Rough figures, taken from calculations and perturbed at random

1. β-Si3N4 in P63/m, B on Si's site next to P on Si's site: approximate HSE06 (remark: some electrons of B_Si–P_Si(-4) may be the host's own; B_Si–P_Si(-4) may not be converged; some electrons of P_Si(-3) may be the host's own) defect-pair binding energy for B_Si(-1) + P_Si(-3) → B_Si–P_Si(-4) -1.1 eV
2. zinc-blende AlAs in F-43m, C on As's site next to O on As's site: approximate HSE06 neutral-state association energy 1.91 eV
3. HfZrO4 in Pc, W at a Hf site paired with an O_i interstitial, an ordered alloy: approximate HSE06 (remark: W_Hf–O_i(-6) may not be converged; some electrons of W_Hf–O_i(-6) may be the host's own; some electrons of W_Hf(-4) may be the host's own) pair binding energy (W_Hf(-4) + O_i(-2) → W_Hf–O_i(-6)) -0.18 eV
4. α-CaF2, nearest-neighbor pair of a F atom at an interstitial site and a Ca vacancy: approximate HSE06 (remark: the host may rearrange around v_Ca–F_i(+2); the host may rearrange around v_Ca(+1); a lower state of v_Ca(+1) may be missing; the host may rearrange around F_i(+1)) energy lowering upon pairing, v_Ca(+1) + F_i(+1) → v_Ca–F_i(+2) 0.7 eV